Values estimated by a neural network for possibly hypothetical materials:

1. film of cubic ZrO₂ (111) on cubic BP (110), coincidence cell 3: ML-r2SCAN+rVV10 with HSE06 band edges VBO (ZrO₂ − BP) -2.99 eV
2. film of 1:2 ordered perovskite Ba₃MgNb₂O₉ (0001) on tetragonal K₂PdCl₄ (100): ML-r2SCAN+rVV10 with HSE06 band edges VBO (Ba₃MgNb₂O₉ − K₂PdCl₄) 0.80 eV
3. Fm-3m LiBr(100) on P4/mmm K2PdCl4(111): ML-r2SCAN+rVV10 with HSE06 band edges VBO (LiBr − K₂PdCl₄) 0.35 eV
4. film of 4H-CdBr₂ (0001) [4H polytype] on cubic ZnAl₂O₄ (100): ML-r2SCAN+rVV10 with HSE06 band edges VBO (CdBr₂ − ZnAl₂O₄) 0.64 eV
5. film of cubic NaCl (100) on orthorhombic ScAlN₂ (010) [wurtzite (10-10)]: ML-r2SCAN+rVV10 with HSE06 band edges VBO (NaCl − ScAlN₂) -3.37 eV
6. film of cubic BaZrO₃ (100) on cubic Ca₃BiN (110): ML-r2SCAN+rVV10 with HSE06 band edges VBO (BaZrO₃ − Ca₃BiN) -4.20 eV
7. film of trigonal BaMg₂As₂ (101̄1) on tetragonal InGaSb₂ (112) [zincblende (110)]: ML-r2SCAN+rVV10 with HSE06 band edges VBO (BaMg₂As₂ − InGaSb₂) -0.58 eV
8. P4/nmm Bi2OS2(001) on Fm-3m SrSe(100), fit 2: ML-r2SCAN+rVV10 with HSE06 band edges VBO (Bi₂OS₂ − SrSe) -0.09 eV